## ZnO/In0.3125Al0.1875Ga0.5N heterojunction on Al0.5Ga0.5N(0001)
ML-HSE06+SOC results
predicted bandgap of In0.3125Al0.1875Ga0.5N: 2.19 eV

## Si0.5625Ge0.4375/Si0.78125Ge0.21875 on Ge(001)
ML-HSE06+SOC results
predicted bandgap of Si0.78125Ge0.21875: 0.521 eV

## In0.875Ga0.125As0.4375P0.5625/InGaP (In content 62.5%) heterojunction on GaAs(001)
ML-HSE06+SOC results
predicted bandgap of In0.625Ga0.375P: 1.73 eV

## AlGaAs (Al content 12.5%)/GaAsP (P content 62.5%) heterojunction on GaP(001)
ML-HSE06+SOC results
predicted bandgap of GaAs0.375P0.625: 1.90 eV